# ML estimates for known or invented materials (not simulated directly)

With ML-r2SCAN meta-GGA, we obtain for the a-SiO$_{2}$/a-HfO$_{2}$ interface with Y–Te oxide interlayer (cation ratio 75:25) (remark: a learned potential made the glass; this method failed a lab check; the HfO2 is largely crystalline) a threshold voltage shift of -0.432 V.